Estimated by a model fitted to DFT

| Formula | Method | Remark | Result |
|---|---|---|---|
| cubic LaMg2(100)/tetragonal AgLaOS(102) junction | surrogate r2SCAN+rVV10 | this method failed a lab check: work of separation | interface separation energy 1.76 J m-2 |
| I4/mmm Na2HgO2(110) on P-4m2 HgCdTe2(100) [zincblende (110)] | surrogate r2SCAN+rVV10 | - | interface separation energy 0.42 J m-2 |
| orthorhombic CrB(010)/cubic BaO(100) junction | surrogate r2SCAN+rVV10 | this method failed a lab check: work of separation | interface separation energy 1.18 J m-2 |
| Immm K2PtS2(001) on Fm-3m Li2S(111) | surrogate r2SCAN+rVV10 | - | interface separation energy 0.43 J m-2 |
| tetragonal ZrSiS(001)/columbite MgNb2O6(110) junction | surrogate r2SCAN+rVV10 | this method failed a lab check: work of separation | interface separation energy 0.5 J m-2 |
| orthorhombic Ru2Si(001)/cubic Si(110) junction | surrogate r2SCAN+rVV10 | this method failed a lab check: work of separation | interface separation energy 4.59 J m-2 |
| hexagonal PdTe(10-10)/cubic Mg2Sn(111) junction | surrogate r2SCAN+rVV10 | this method failed a lab check: work of separation | interface separation energy 0.83 J m-2 |
| fcc Th(111)/tetragonal MgF2(100) junction | surrogate r2SCAN+rVV10 | this method failed a lab check: work of separation | interface separation energy 0.7 J m-2 |
| Fd-3m NdMg2(111) on P6/mmm FeSn(0001) | surrogate r2SCAN+rVV10 | - | interface separation energy 2.65 J m-2 |
| cubic CsF(100)/cubic FeSi(100) junction | surrogate r2SCAN+rVV10 | - | interface separation energy 0.75 J m-2 |
| antiperovskite K3OI(100)/pyrochlore Gd2Ti2O7(100) junction | surrogate r2SCAN+rVV10 | - | interface separation energy 1.47 J m-2 |
| hexagonal HfB2(0001)/tetragonal Nb4N5(100) junction | surrogate r2SCAN+rVV10 | - | interface separation energy 4.34 J m-2 |
| trigonal TiTe2(0001)/tetragonal TiSb2(101) junction | surrogate r2SCAN+rVV10 | - | interface separation energy 0.63 J m-2 |
| monoclinic Ta6S(100)/c-BN(110) junction | surrogate r2SCAN+rVV10 | this method failed a lab check: work of separation | interface separation energy 2.19 J m-2 |
| cubic MgAg(111)/cubic GaAs(110) junction | surrogate r2SCAN+rVV10 | this method failed a lab check: work of separation | interface separation energy 1.23 J m-2 |
| rhombohedral RbNdS2(10-11)/cubic BAs(110) junction | surrogate r2SCAN+rVV10 | - | interface separation energy 0.44 J m-2 |
| rhombohedral TiNb3O6(10-11)/cubic AlP(110) junction | surrogate r2SCAN+rVV10 | - | interface separation energy 1.29 J m-2 |
| hexagonal Pm(0001)/cubic TaN(100) junction | surrogate r2SCAN+rVV10 | - | interface separation energy 2.45 J m-2 |
| cubic HoTe(100)/orthorhombic Cu2GeTe3(010) junction | surrogate r2SCAN+rVV10 | - | interface separation energy 0.81 J m-2 |
| Zr(0001) on ScB2(10−11) (aluminium diboride structure) | surrogate r2SCAN+rVV10 | this method has passed no lab check, and failed one on pairs that react | work of interfacial separation per unit area 3.6 J m-2 |
| fcc Cu(110)/cubic CoSi2(110) junction | surrogate r2SCAN+rVV10 | - | interface separation energy 3.05 J m-2 |
| B2 HoMg(100)/cubic LaP(100) junction | surrogate r2SCAN+rVV10 | this method failed a lab check: work of separation | interface separation energy 1.69 J m-2 |
| cubic La(110)/ferroelectric orthorhombic HfO2(110) junction | surrogate r2SCAN+rVV10 | this method failed a lab check: work of separation | interface separation energy 2.38 J m-2 |
| orthorhombic antiperovskite Sr3SiO(100)/rhombohedral Ba3W2O9(01-12) junction | surrogate r2SCAN+rVV10 | - | interface separation energy 0.76 J m-2 |
| cubic HfN(100)/cubic V3Ge(110) junction | surrogate r2SCAN+rVV10 | - | interface separation energy 4.4 J m-2 |
| antifluorite Li2O(111)/rhombohedral LaAlO3(0001) junction | surrogate r2SCAN+rVV10 | - | interface separation energy 0.89 J m-2 |
| K(110) bonded to CaTiO3(100) | surrogate r2SCAN+rVV10 | this method failed a lab check: a work of adhesion's change between two substrates | work of interfacial separation per unit area 0.71 J m-2 |
| hexagonal Mg(10-10)/TaN(10-11) [P-62m] junction | surrogate r2SCAN+rVV10 | - | interface separation energy 2.09 J m-2 |
| hexagonal ZnO(11-20)/orthorhombic ScAlO3(001) junction | surrogate r2SCAN+rVV10 | - | interface separation energy 1.37 J m-2 |
| Cu(111) bonded to ZnO(10−10) | surrogate r2SCAN+rVV10 | this method failed a lab check: a work of adhesion's change between two substrates | work of interfacial separation per unit area 1.6 J m-2 |
| bcc Na(100)/cubic AlAs(110) junction | surrogate r2SCAN+rVV10 | this method failed a lab check: work of separation | interface separation energy 0.7 J m-2 |
| hexagonal Ru7B3(10-10)/γ′-Cu3Al(100) junction | surrogate r2SCAN+rVV10 | - | interface separation energy 3.9 J m-2 |